Estimates, from a fitted model

# ML-estimated volume per atom [Å³]; ML-estimated total thermal conductivity [W/(m K)]; ML-estimated volume modulus [GPa]; ML-estimated highest phonon frequency [cm⁻¹]
WLuBrO4 = 17.5 2.45 66 920
TmP = 22 9.8 100 240
Er4GaSbS9 = 21 0.84 69 390
KRuS2O8 = 13.4 3.17 31 1200
Si0.75Ge0.25O2 = 12.8 4.46 45 1200
SrMn3O4 = 12.6 3.56 110 470
Eu3MnO8 = 13.1 2.68 130 720
Ga-Ag compound Ga2Ag17 = 16.9 126 100 160
Mn0.8AsVCo0.2 = 14.4 4.19 120 330
hexagonal TiGeO (space group P-62m) = 12.9 9.8 150 490
Al0.29Ga0.71PO4 = 12.8 3.03 39 1200
MgTaF7 (magnesium tantalum fluoride) = 13.7 3.10 42 720
Lu-Pd-Co compound LuPd4Co2 = 15.3 29.6 160 260
Zr-Pt compound Zr2Pt = 20 9.3 140 210
Er5Si2As2 = 23 2.96 80 310
Fe5Li3Se2Br14Cl12 = 28 0.92 14 430
orthorhombic KCr2BiO8 (potassium chromium bismuth oxide) (space group Pnna) = 15.0 1.51 46 910
Ba0.98Sr0.02SnO3 = 13.9 8.4 170 670
GdH4Br2 = 16.4 1.60 24 1900
Sr-Be-Mo compound SrBeMo = 22 18.5 49 510
AgP2S3O22 = 16.1 2.94 13 1500
Pr8Si7Cl7 = 24 6.1 59 370
H10TlO6Cl (space group P41) = 10.2 1.16 27 3300
CsH3F4 = 14.9 1.15 11 2100
elpasolite-type N2H8NaInF6 = 9.0 1.55 30 2500
SnH5SrI3N2 = 22 0.77 14 2300
Ba4GeH10O2F = 14.8 1.44 33 2100
ZrGe3C3Cl2O9 = 18.3 3.80 22 1500
CuC5OS6H5 = 15.0 2.16 12 3000
Sr2LaSbO6 = 14.9 2.07 130 700
HgMgSb2O5 = 15.7 1.93 50 730
As15Pb4 = 24 5.4 40 240